* Cr2Cl3O10 [Cm]: ML-r²SCAN+U+rVV10 magnetization 0.245 T